These calculated values have been blurred a little, so none is exact

When the V(O)–Hᵢ pair in m-hafnia is calculated with approximate HSE06 (remark: the atom fills the vacancy), the charge-state transition level (+1/+3) under the CBM is 3.55 eV.
We ran approximate HSE06 on Mg on Al's site next to interstitial H in θ-Al2O3 (C2/m) and found that its charge-state transition level (−2/0) referenced to the VBM is 5.38 eV.